ML estimates for possibly hypothetical materials (not simulated directly).

β-Al0.75Ga1.25O3/β-AlIn0.5Ga0.5O3 on β-In0.25Ga1.75O3(010) by an ML model of a dielectric-dependent hybrid+SOC (remark: this method failed a lab check) → CBO (β-AlIn0.5Ga0.5O3 − β-Al0.75Ga1.25O3) -0.6 eV
CoO36Sr18Ti8 (Fmmm, No. 69) by ML-r2SCAN → heat of formation -3.2 eV per atom
TiO2(101) [I41/amd] grown on tetragonal CuInSe2(101) by ML-r2SCAN+rVV10 with HSE06 band edges → VBO (TiO2 − CuInSe2) -2.8 eV
O4Sr5Te (I-4, No. 82) by ML-r2SCAN → heat of formation -2.6 eV per atom
Sc10Se19 (P42/n, No. 86) by ML-HSE06 → predicted energy band gap 0.4 eV
sodium sulfide (Fm-3m, No. 225), F(S) by ML-HSE06 (remark: further charges may be stable) → (+/0) defect level above the top of the valence band 3.0 eV
Cu3Ge2Y (P-3m1, No. 164), (01-11) facet by ML-r2SCAN → surface energy per unit area 1.1 J/m²
amorphous Mg56Al28Ti10Si6 oxide by ML-HSE06 (remark: a learned potential made the glass) → predicted band gap E_g including band-tail states 4.7 eV